# Predictions of a model fitted to DFT for real and hypothetical materials (not simulated directly)

1. Al(111) on V2O5(001) (shcherbinaite structure): ML-r2SCAN+rVV10 with HSE06 band edges electron barrier 0.39 eV
2. Mg(0001) on LaScO3(010): ML-r2SCAN+rVV10 with HSE06 band edges electron barrier 1.89 eV
3. Tl(0001) on MgSiN2(010) (β-NaFeO2 structure): ML-r2SCAN+rVV10 with HSE06 band edges electron barrier 2.83 eV
4. NiAl(110) on YVO4(100): ML-r2SCAN+rVV10 with HSE06 band edges electron barrier 0.31 eV
5. Co(0001) on Na2O(111): ML-r2SCAN+rVV10 with HSE06 band edges electron barrier 2.55 eV
6. Rh(001) on NaCl(001): ML-r2SCAN+rVV10 with HSE06 band edges electron barrier 2.67 eV
7. Sr(111) on Mg-ended KMgF3(001) (cubic perovskite structure): ML-r2SCAN+rVV10 with HSE06 band edges electron barrier 2.00 eV
8. Co(0001) on ZnF2(110): ML-r2SCAN+rVV10 with HSE06 band edges electron barrier 1.70 eV
9. Pb(111) on LiYF4(112) (scheelite structure): ML-r2SCAN+rVV10 with HSE06 band edges electron barrier 3.74 eV
10. Bi(0001) on Y2SiO5(−111): ML-r2SCAN+rVV10 with HSE06 band edges electron barrier 3.33 eV
11. TiN(001) on YVO4(100): ML-r2SCAN+rVV10 with HSE06 band edges electron barrier 0.15 eV
12. TiN(001) on SrO-ended SrTiO3(001) (cubic perovskite structure): ML-r2SCAN+rVV10 with HSE06 band edges electron barrier 0.08 eV
13. Bi(0001) on CaTiO3(001) (orthorhombic perovskite structure): ML-r2SCAN+rVV10 with HSE06 band edges electron barrier 0.67 eV
14. CoAl(110) on YPO4(100): ML-r2SCAN+rVV10 with HSE06 band edges electron barrier 3.53 eV
15. Rh(001) on tetragonal zirconia-type ZrO2(001): ML-r2SCAN+rVV10 with HSE06 band edges electron barrier 1.82 eV
16. Ir(001) on 4H-type SiC(10−10): ML-r2SCAN+rVV10 with HSE06 band edges electron barrier 1.91 eV
17. CuAu(101) on LaInO3(001): ML-r2SCAN+rVV10 with HSE06 band edges electron barrier 1.90 eV
18. Ga(010) on WO3(001): ML-r2SCAN+rVV10 with HSE06 band edges electron barrier 0.07 eV
19. Sn(100) on YAlO3(010) (orthorhombic perovskite structure): ML-r2SCAN+rVV10 with HSE06 band edges electron barrier 3.80 eV
20. Cu(001) on Li2O(111): ML-r2SCAN+rVV10 with HSE06 band edges electron barrier 4.61 eV
21. Tl(0001) on BaO-terminated BaSnO3(001): ML-r2SCAN+rVV10 with HSE06 band edges electron barrier -0.14 eV
22. V(110) on KCl(001) (rock salt structure): ML-r2SCAN+rVV10 with HSE06 band edges electron barrier 1.43 eV
23. CuPd(110) on MgO(001): ML-r2SCAN+rVV10 with HSE06 band edges electron barrier 3.85 eV
24. Sc(0001) on Pb-terminated PbTiO3(100): ML-r2SCAN+rVV10 with HSE06 band edges electron barrier 0.48 eV
25. Ni(111) on LaPO4(001): ML-r2SCAN+rVV10 with HSE06 band edges electron barrier 3.30 eV
26. Y(0001) on Nb2O5(100) (B-type pentoxide structure): ML-r2SCAN+rVV10 with HSE06 band edges electron barrier 0.39 eV
27. La(001) on InTaO4(010): ML-r2SCAN+rVV10 with HSE06 band edges electron barrier 1.05 eV
28. Ir(111) on Bi2O3(010) (bismite structure): ML-r2SCAN+rVV10 with HSE06 band edges electron barrier 1.52 eV
29. TiN(001) on YPO4(100): ML-r2SCAN+rVV10 with HSE06 band edges electron barrier 2.50 eV
30. Sr(001) on diamond-type C(110): ML-r2SCAN+rVV10 with HSE06 band edges electron barrier 3.88 eV
31. Cu(111) on GaPO4(01−12): ML-r2SCAN+rVV10 with HSE06 band edges electron barrier 2.51 eV
32. Al(111) on MgGa2O4(001): ML-r2SCAN+rVV10 with HSE06 band edges electron barrier 0.73 eV